Predictions of a model fitted to DFT for materials that may not exist (not first-principles results):

When Bi₂TeS₂ in R-3m is calculated with ML-r2SCAN+rVV10 and r2SCAN, the average LO phonon energy is 21.7 meV. We ran ML-r²SCAN on LiTa₄ZnGa₃Co₅As₉ in I-4 and found that its average LO phonon energy is 30.8 meV. When scandium(III) iodide (ScI₃) in R-3 is calculated with ML-r2SCAN+rVV10 and r2SCAN, the average LO phonon energy is 27.0 meV. We ran ML-r²SCAN on Na2HfMoO6 in P-31c and found that its average LO phonon energy is 66.9 meV. When Mg6(AlP4O16)(PO4) in I-4c2 is calculated with ML-r²SCAN, the average LO phonon energy is 76.5 meV. When the indium gallium platinum selenide InGaPtSe₄ in P4/nnc is calculated with ML-r2SCAN+rVV10 and r2SCAN, the average LO phonon energy is 20.0 meV. We ran ML-r2SCAN+rVV10 and r2SCAN on Ra₃Ca₅Te₉RuS in P4/n and found that its average LO phonon energy is 17.6 meV. When NbGa3AuO7 in P-1 is calculated with ML-r²SCAN, the average LO phonon energy is 60.1 meV.